Machine-learning estimates, not calculations

With ML-r2SCAN+rVV10, we obtain for the TiN(100)/AlO2H(100) interface (remark: this method failed a lab check: work of separation) an interfacial work of separation of 0.47 J/m2.
With ML-r2SCAN+rVV10, we obtain for Fm-3m TaC(100) on R-3c Al2O3(01-12) (remark: this method failed a lab check: work of separation) an interfacial work of separation of 1.02 J/m2.
With ML-r2SCAN+rVV10, we obtain for the interface between Mo(110) and MoN(0001) (δ-MoN type) (remark: this method has passed no lab check, and failed one on pairs that react) an interfacial work of separation of 4.9 J/m2.
With ML-r2SCAN+rVV10, we obtain for the PdSi(011)/ThRh3(110) interface an interfacial work of separation of 4.3 J/m2.
With ML-r2SCAN+rVV10, we obtain for the Cu(110)/ThCl4(101) interface (remark: this method failed a lab check: work of separation) an interfacial work of separation of 0.54 J/m2.
With ML-r2SCAN+rVV10, we obtain for the AgScO2(01-12)/MgTe2(100) interface an interfacial work of separation of 0.58 J/m2.
With ML-r2SCAN+rVV10, we obtain for the interface between Al3Sc(111) and V-terminated V3Si(001) (A15 type) (remark: this method has passed no lab check, and failed one on pairs that react) an interfacial work of separation of 3.26 J/m2.
Calculations on the CrN(100)/AuBr(001) interface with ML-r2SCAN+rVV10 yield an interfacial work of separation of 0.48 J/m2.